# ML estimates for real and hypothetical materials

According to ML-DFT-r2SCAN, MgCo2Ga2 in P4/m has a bulk modulus B of 110 GPa.
At the ML-r2SCAN+rVV10 level, a cubic Cu(111)/orthorhombic NiSi(111) junction (remark: this method failed a lab check) shows a work of separation (WoS) of 3.26 J m-2.
At the ML-DFT-HSE06 level, C18H18N4NiO6 in P-1, no. 2 shows a predicted band gap Eg of 3.58 eV.
According to ML-r2SCAN+rVV10, amorphous Y0.53Zr0.24Ba0.23O1.505 (remark: a learned potential made the glass) has a formation energy E_f of -3.64 eV per atom.
According to ML-DFT-r2SCAN, a neutral vacant O site (VO) in TlGa3B4O12 in R-3c, no. 167 (in the oxygen-rich limit) has a ΔEf of 3.73 eV.
According to ML-r2SCAN with HSE06 band edges, a Ta2Ni contact to c-BN(110) (remark: this method failed a lab check) has a Schottky barrier to the conduction band of 3.07 eV.
According to ML-DFT-r2SCAN, TaGa2 in Fddd has a resistivity ρ at 300 K of 26.6 micro-ohm cm.
At the ML-DFT-r2SCAN level, Sr2NiTeO6 in P21/c shows a total (electronic + ionic) dielectric constant of 14.1.
According to ML-r2SCAN+rVV10 with HSE06 band edges, monolayer BiOBr on NiTe2 (remark: this method failed a lab check) has a Schottky barrier to the conduction band of -0.15 eV.
At the ML-r2SCAN+U level, a neutral vacant O site (VO) in trinickel bis(arsenate) in Cmce, no. 64 (in the oxygen-rich limit) shows a ΔEf of 2.79 eV.
At the ML-HSE06+SOC level, the cesium calcium protactinium selenide Cs6Ca3Pa3Se13 in P-1, no. 2 shows a conduction-band effective mass of 9.3 m_e.
According to ML-DFT-r2SCAN, lanthanum(III) tungstate in C2/c, no. 15 (remark: without LO-TO splitting) has a highest Γ-point phonon frequency of 965 cm-1.